Values estimated by a neural network for possibly hypothetical materials (not simulated directly)

ML-r2SCAN gives trigonal Al<sub>4</sub>Ba<sub>2</sub>MgS<sub>9</sub> (P-3m1) an electronic dielectric permittivity ε<sub>el</sub> (r2SCAN meta-GGA) of 4.4.
ML-HSE06 gives trigonal CaO<sub>6</sub>SSn (P-31c) an optical dielectric constant of 3.1.
ML-r2SCAN+rVV10 gives a Cd(0001) coating on Ca-terminated CaSnO<sub>3</sub>(010) (remark: this method failed a lab check) a reversible work per unit area to separate the interface into two free surfaces of 0.7 J/m^2.
ML-r2SCAN with hybrid band edges gives the a-Al<sub>0.8</sub>Nd<sub>0.2</sub>O<sub>1.5</sub>–InSb interface (remark: a learned potential made the glass; this method failed a lab check; 4f levels left out) a conduction band offset of Al<sub>0.8</sub>Nd<sub>0.2</sub>O<sub>1.5</sub> with respect to InSb of 3.4 eV.
ML-r2SCAN predicts that rhombohedral AgC<sub>22</sub>GeMgY<sub>8</sub> (R3m) has an estimated VBM–CBM gap of 0.0 eV.
ML-r2SCAN gives tetragonal Ca<sub>33</sub>Ir<sub>2</sub>O<sub>16</sub>Sn<sub>9</sub> (P4/mmm) a mean linear CTE at 300 K of 13 ppm/K.
ML-r2SCAN+rVV10 with HSE06 band edges predicts that Fm-3m InTe(111) on R-3 CaSnO3(0001) (remark: this method failed a lab check) has an n-type Schottky barrier height of 1.1 eV.
ML-r2SCAN with HSE06 band edges predicts that β-Ga<sub>2</sub>O<sub>3</sub>(001) covered by TiIr<sub>3</sub> (remark: this method failed a lab check) has an n-type Schottky barrier height of 0.4 eV.
ML-HSE06 predicts that vanadium on the Y site in orthorhombic ClO<sub>9</sub>V<sub>2</sub>Y (Pbcm) (remark: further charges may be stable) has a transition level ε(0/−1) measured from the VBM of 2.6 eV.
ML-r2SCAN+rVV10 predicts that amorphous Si-Mg-Y-O (cation ratio Si:Mg:Y = 74:15:11) (remark: a learned potential made the glass) has a Young's modulus (Y) of 76 GPa.
ML-r2SCAN gives a (001)-oriented tetragonal MgPt<sub>4</sub>Sn<sub>7</sub> surface (I4<sub>1</sub>/acd) a surface energy per unit area of 0.7 J/m^2.
ML-r2SCAN predicts that monoclinic BeGaSe<sub>3</sub>V (Cm) has an electronic dielectric permittivity ε<sub>el</sub> (r2SCAN meta-GGA) of 10.
ML-r2SCAN+rVV10 with HSE06 band edges predicts that MgSe<sub>2</sub>(100) [Pa-3] grown on BeO<sub>2</sub>H<sub>2</sub>(001) [P2<sub>1</sub>2<sub>1</sub>2<sub>1</sub>] has a valence band offset of MgSe<sub>2</sub> with respect to BeO<sub>2</sub>H<sub>2</sub> of 3.7 eV.
ML-HSE06 on a learned potential's paths predicts that Cu migration by the vacancy mechanism in Cr2CuNiO8 (I-42m) (charge: 2, path: the easiest) has an E<sub>m</sub> of 1.4 eV.
ML-r2SCAN with HSE06's shift predicts that amorphous Si<sub>36.5</sub>P<sub>1.5</sub>O<sub>32.2</sub>N<sub>29.7</sub> (remark: a learned potential made the glass; this method failed a lab check) has an estimated optical gap E<sub>opt</sub> from Tauc extrapolation of 5.2 eV.
ML-r2SCAN+rVV10 predicts that a film of SrIn<sub>2</sub>O<sub>4</sub>(100) [Pnma] on Mg<sub>3</sub>Sb<sub>2</sub>(0001) [P-3m1], lattice match 2 (remark: this method failed a lab check) has a work per unit area to separate the interface into two free surfaces of 2.2 J/m^2.
ML-r2SCAN+rVV10 with HSE06 band edges predicts that an Ag vacancy in monoclinic Ag<sub>4</sub>K<sub>2</sub>Se<sub>3</sub> (C2/m) (remark: further charges may be stable) has a transition level ε(0/−1) measured from the VBM of 0.0 eV.
ML-r2SCAN+rVV10 predicts that amorphous tungsten-niobium (79 at.% W and 21 at.% Nb, ρ = 2.588 g/cm³) (remark: a learned potential made the glass) has an energy of formation ΔE<sub>f</sub> of 0.5 eV/atom.
ML-r2SCAN+rVV10, quasi-harmonic to first order predicts that monoclinic BrHORb<sub>2</sub> (P2<sub>1</sub>/m) has a direction-averaged linear expansion coefficient α<sub>L</sub>(300 K) computed with the r2SCAN functional of 30 ppm/K.
ML-HSE06 predicts that RbPaGeO5 (C2/c) has an estimated VBM–CBM gap of 5.3 eV.
ML-r2SCAN+rVV10 with HSE06 band edges predicts that Cmcm MgTi2O5(001) on P3121 Se(10-10) has a valence band offset of MgTi<sub>2</sub>O<sub>5</sub> with respect to Se of -1.5 eV.
ML-r2SCAN+rVV10 predicts that trigonal Br<sub>6</sub>CaCsSc (P-31c) has an estimated VBM–CBM gap of 3.8 eV.
ML-PBEsol+U gives orthorhombic HfMn<sub>2</sub>O<sub>8</sub>W (Cmmm) a static dielectric constant of 30.
ML-r2SCAN predicts that a film of Ag<sub>3</sub>Tc on a-Al<sub>2</sub>O<sub>3</sub> (remark: a learned potential made the glass) has an unrelaxed work of adhesion of 0.6 J/m^2.